Learned estimates of DFT results for known or invented materials (not calculations)

crystal	space group	functional	low-frequency dielectric constant
Sc3La5O12	Ia-3d	ML-r2SCAN	19.7
TlBa<sub>2</sub>O<sub>3</sub>I	No. 129	ML-r2SCAN	22.8
LaNiO4	P21/c	ML-r2SCAN+U and HSE06	15.9
PrTeCl	No. 148	ML-r2SCAN and r2SCAN+rVV10	13.3
Ni<sub>2</sub>Fe<sub>4</sub>GeO<sub>10</sub>	No. 2	ML-r2SCAN+U+rVV10 and HSE06	13.2
Zn<sub>2</sub>K<sub>2</sub>Si<sub>8</sub>Po<sub>19</sub>	No. 5	ML-r2SCAN	15.0
TaNb2Al3O12	P1	ML-r2SCAN	21.8
Pd<sub>3</sub>Mo<sub>4</sub>Li<sub>6</sub>Se<sub>2</sub>O<sub>24</sub>	No. 15	ML-r2SCAN	9.6